{"formula": "monoclinic Gd2Ga4Sn2S11", "sg": "Cc, monoclinic", "case": "at T = 300 K", "xc": "ML-r2SCAN meta-GGA", "κ_lat without phonon-isotope scattering [W/m·K]": 0.59}